{"compound": "monoclinic SrLiCsCl4", "space_group": "P21/m, #11", "method": "ML-r2SCAN+rVV10", "valence-band separation Ev1 − Ev2 [eV]": 0.030}
{"compound": "monoclinic Te30H32N2O8", "space_group": "Cm, #8", "method": "ML-r2SCAN+rVV10", "valence-band separation Ev1 − Ev2 [eV]": 0.250}
{"compound": "orthorhombic Cs2AgHgS5C5N5", "space_group": "Pmn21, #31", "method": "ML-r²SCAN", "valence-band separation Ev1 − Ev2 [eV]": 0.001}
{"compound": "Ca2ThO4", "space_group": "Pbam", "method": "ML-r²SCAN", "valence-band separation Ev1 − Ev2 [eV]": 0.003}
{"compound": "tetragonal PaSr2K3Te6", "space_group": "P4bm, #100", "method": "ML-r2SCAN+rVV10", "valence-band separation Ev1 − Ev2 [eV]": 0.004}
{"compound": "monoclinic RuIr2Pa3O12", "space_group": "P2, #3", "method": "ML-r²SCAN", "valence-band separation Ev1 − Ev2 [eV]": 0.118}
{"compound": "orthorhombic MnCsO4", "space_group": "Pnma, #62", "method": "ML-r²SCAN", "valence-band separation Ev1 − Ev2 [eV]": 0.002}
{"compound": "orthorhombic Ca2CS4", "space_group": "Ama2, #40", "method": "ML-r2SCAN+rVV10", "valence-band separation Ev1 − Ev2 [eV]": 0.093}
{"compound": "rhombohedral Zn4Te3Se", "space_group": "R3m, #160", "method": "ML-r2SCAN+rVV10", "valence-band separation Ev1 − Ev2 [eV]": 0.003}
{"compound": "tetragonal CeMgLi2F8", "space_group": "I-4m2, #119", "method": "ML-r²SCAN", "valence-band separation Ev1 − Ev2 [eV]": 0.060}
{"compound": "triclinic S10H10Cl2N2", "space_group": "P-1, #2", "method": "ML-r2SCAN+rVV10", "valence-band separation Ev1 − Ev2 [eV]": 0.044}
{"compound": "monoclinic W2BiLiO8", "space_group": "P2/c, #13", "method": "ML-r²SCAN", "valence-band separation Ev1 − Ev2 [eV]": 0.321}
{"compound": "Rb2La2Ti2Cd2O11", "space_group": "P-1", "method": "ML-r²SCAN", "valence-band separation Ev1 − Ev2 [eV]": 0.019}
{"compound": "monoclinic CdRbB3O6", "space_group": "C2/c, #15", "method": "ML-r²SCAN", "valence-band separation Ev1 − Ev2 [eV]": 0.003}
{"compound": "triclinic C15H19CuN3O2", "space_group": "P-1, #2", "method": "ML-r2SCAN+rVV10", "valence-band separation Ev1 − Ev2 [eV]": 0.192}
{"compound": "tetragonal RbCsBrF7", "space_group": "I41, #80", "method": "ML-r²SCAN", "valence-band separation Ev1 − Ev2 [eV]": 0.692}
{"compound": "triclinic C12H12HgI2F2", "space_group": "P-1, #2", "method": "ML-r2SCAN+rVV10", "valence-band separation Ev1 − Ev2 [eV]": 0.084}
{"compound": "monoclinic In10Be3BaAs6Se10", "space_group": "Pm, #6", "method": "ML-r2SCAN+rVV10", "valence-band separation Ev1 − Ev2 [eV]": 0.031}
{"compound": "hexagonal Bi2Hg2O5", "space_group": "P63/mmc, #194", "method": "ML-r²SCAN", "valence-band separation Ev1 − Ev2 [eV]": 0.031}
{"compound": "ThS2F2", "space_group": "C2/m", "method": "ML-r2SCAN+rVV10", "valence-band separation Ev1 − Ev2 [eV]": 0.735}
{"compound": "monoclinic ThRb2Br5Cl", "space_group": "P21/m, #11", "method": "ML-r2SCAN+rVV10", "valence-band separation Ev1 − Ev2 [eV]": 0.002}
{"compound": "orthorhombic C8H9BrO2", "space_group": "Pnma, #62", "method": "ML-r2SCAN+rVV10", "valence-band separation Ev1 − Ev2 [eV]": 0.000}
{"compound": "orthorhombic BeMgTe2", "space_group": "Pbam, #55", "method": "ML-r2SCAN+rVV10", "valence-band separation Ev1 − Ev2 [eV]": 0.005}
{"compound": "orthorhombic Bi2TmO4Cl", "space_group": "Pmma, #51", "method": "ML-r²SCAN", "valence-band separation Ev1 − Ev2 [eV]": 0.341}
{"compound": "Sb2H16C13Br2F2", "space_group": "P21", "method": "ML-r2SCAN+rVV10", "valence-band separation Ev1 − Ev2 [eV]": 0.004}
{"compound": "tetragonal Hf2Mg2BaO7", "space_group": "I4/mmm, #139", "method": "ML-r²SCAN", "valence-band separation Ev1 − Ev2 [eV]": 0.001}
{"compound": "Ra2CaHf2O7", "space_group": "I4/mmm", "method": "ML-r²SCAN", "valence-band separation Ev1 − Ev2 [eV]": 0.000}
{"compound": "BaPTe4", "space_group": "P-1", "method": "ML-r2SCAN+rVV10", "valence-band separation Ev1 − Ev2 [eV]": 0.205}
{"compound": "C18H16O4Te2", "space_group": "P-1", "method": "ML-r2SCAN+rVV10", "valence-band separation Ev1 − Ev2 [eV]": 0.161}
{"compound": "cubic Rb2SiH6", "space_group": "Fm-3m, #225", "method": "ML-r²SCAN", "valence-band separation Ev1 − Ev2 [eV]": 1.012}
{"compound": "orthorhombic LiNaNH", "space_group": "Pnma, #62", "method": "ML-r²SCAN", "valence-band separation Ev1 − Ev2 [eV]": 0.001}
{"compound": "C17H16O3Se", "space_group": "P-1", "method": "ML-r2SCAN+rVV10", "valence-band separation Ev1 − Ev2 [eV]": 0.038}